Throughout this document, values are a machine-learned model's estimates of what the named functional would produce, not calculations or measurements. Some random noise has been added.

With the ML-predicted r2SCAN functional, the best-site segregation energy for bismuth substituting for Si at an interface site in the CuZn (relaxed from COD 9008814)/Si(111) stack (remark: an idealized interface) works out to about -1.15 eV.
Property: binding energy (neutral pair from neutral constituents, > 0 is attractive); system: Sb on the O site paired with H on the O site in zircon (ZrSiO4); ML-predicted HSE06 value: -0.1 eV.
Within the ML-predicted r2SCAN approximation, the bulk-to-interface segregation energy for Pt3Si (cementite type) on Ge(111) with an interstitial zinc atom at the interface (remark: an idealized interface) takes the value -2.5 eV.
The value we adopt for the ML-predicted r2SCAN relaxed adhesion energy (work per area to split the interface, minimized over which surface keeps the impurity) of a film of Cu(111) on Al2O3(0001) (corundum structure) with 8.9 atoms of chlorine per square nanometre at the interface (remark: not checked against measurements) is 0.38 J m-2.
The complex binding energy for neutral defects (energy released on pairing) for interstitial B next to interstitial O in CaF2 (Fm-3m), according to ML-predicted HSE06, is 9.4 eV.
According to ML-predicted HSE06, the complex binding energy for neutral defects (positive means attraction) for the Al–Co complex (Al_Ge–Co_i) in α-Ge equals 0.8 eV.
In this work, the complex binding energy (neutral defects, > 0 is attractive) for Br on O's site next to interstitial Cl in hexagonal La2O3 (P-3m1) at the ML-predicted HSE06 level is about 2.92 eV.
In this work, the segregation energy (minimum dopant energy over interface sites minus its energy within the semiconductor) for the ZrVSi (relaxed from COD 9008332)/Si(110) interface with interstitial nitrogen (remark: an idealized interface) at the ML-predicted r2SCAN level is -2.2 eV.
If ML-predicted HSE06 is used for Co on Mo's site next to Sb on S's site in 2H-MoS2 (P63/mmc), the resulting binding energy E$_{b}$ (> 0 is attractive) for neutral defects is 1.0 eV.
